Approximate values: calculated results with some random noise added.

The migration barrier (along [0 0 1]) for migration of the ruthenium interstitial in α-quartz germanium oxide (P3₁21, doubly positive, unpaired electrons: 2) (remark: If the spin changes on the way, to 4 unpaired electrons, the barrier in r2SCAN could be as low as 0.44 eV; If the spin changes on the way, to 4 unpaired electrons, the barrier in HSE06 could be as low as 0.42 eV), according to approximate r²SCAN, is 0.85 eV.
The migration barrier (in all three dimensions) obtained with approximate HSE06 for N migration by the interstitial mechanism in ZnSe (F-43m, zinc-blende, charge 0, unpaired electrons: 1) is 1.16 eV.
The migration barrier (within the (0 0 1) plane) obtained with approximate r²SCAN for migration of the indium interstitial in wurtzite gallium mononitride (P6₃mc, triply positive) (remark: In r2SCAN a form with the displaced host atom further from the guest, or the host further rearranged, lies up to 0.3 eV below the lowest compact form) is 1.48 eV.
Using approximate HSE06, we find that the migration barrier (along [0 0 1]) for Co migration by the interstitial mechanism in SnO2 (P42/mnm, rutile, charge +2, unpaired electrons: 3) is about 0.05 eV.
Property: migration barrier (within the (0 0 1) plane); system: migration of the Te_As–V_As pair in ordered zinc blende In₀.₅Ga₀.₅As (P-4m2, doubly positive) (remark: The guest and the vacancy have formal charges of one sign, so they may repel, and be kept together only by the definition; In r2SCAN, at the highest saddle, a mostly filled level lies 0.22 eV above the host's conduction edge, so with that method's gap the defect may not hold this charge there); approximate r²SCAN value: 2.41 eV.
Entry for migration of the tin interstitial in zinc blende indium monophosphide (F-43m, doubly positive): approximate HSE06 migration barrier (in all three dimensions) = 1.89 eV.
In the approximate HSE06 description of Sc migration by the vacancy mechanism in GaSb (F-43m, zinc-blende, on Ga's site, paired with a vacancy of Ga, charge -3), the migration barrier (in all three dimensions) is 2.14 eV.
Entry for Sn migration by the interstitial mechanism in SiGe (F-43m, ordered zinc-blende, charge 0): approximate HSE06 migration barrier (in all three dimensions) = about 1.2 eV.
For a system consisting of migration of the Zn_Ga–V_Ga pair in β-gallia (C2/m, net charge -4) (remark: The guest and the vacancy have formal charges of one sign, so they may repel, and be kept together only by the definition), the approximate r²SCAN migration barrier (along [0 0 1]) is 2.0 eV.
